Compound; Functional; Electron barrier [eV]
K(110) on HfO2(001) (tetragonal zirconia structure); ML-r2SCAN+rVV10 with HSE06 band edges; 0.85
Rh(001) on BaWO4(001) (scheelite type); ML-r2SCAN+rVV10 with HSE06 band edges; 2.35
Re(0001) on SrF2(111) (fluorite structure); ML-r2SCAN+rVV10 with HSE06 band edges; 3.38
Nb(110) on SnO2(101) (rutile type); ML-r2SCAN+rVV10 with HSE06 band edges; -0.33